Estimates for ideal, clean interfaces

Task: estimate the ML-estimated r2SCAN+rVV10 result for the Mg(0001)/BiOBr(001) interface (remark: this method failed a lab check: work of separation).
Answer: ideal work of separation 0.26 J m⁻²

Task: estimate the ML-estimated r2SCAN+rVV10 result for I4/mmm NbPd3(001) on Fm-3m PaAs(100).
Answer: ideal work of separation 3.77 J m⁻²

Q: What does ML-estimated r2SCAN+rVV10 give for P6/mmm Li3N(10-10) on F-43m GaAs(111)A?
A: The ideal work of separation is 1.32 J m⁻².

Task: estimate the ML-estimated r2SCAN+rVV10 result for the SrTiO3(110)/CsH(110) interface.
Answer: ideal work of separation 0.76 J m⁻²

Q: What does ML-estimated r2SCAN+rVV10 give for P63/mmc Nb2AlC(0001) on Pm-3n V3Ge(111)?
A: The ideal work of separation is 4.26 J m⁻².

Task: estimate the ML-estimated r2SCAN+rVV10 result for the Cu(110)/AlTi4N3(0001) interface.
Answer: ideal work of separation 4.25 J m⁻²

Task: estimate the ML-estimated r2SCAN+rVV10 result for the RuO2(100)/SnSe(100) [Pnma] interface (remark: this method failed a lab check: work of separation).
Answer: ideal work of separation 0.93 J m⁻²

Task: estimate the ML-estimated r2SCAN+rVV10 result for Ag(001) on KMgF3(110) (cubic perovskite structure) (remark: this method failed a lab check: a work of adhesion's change between two substrates).
Answer: ideal work of separation 0.46 J m⁻²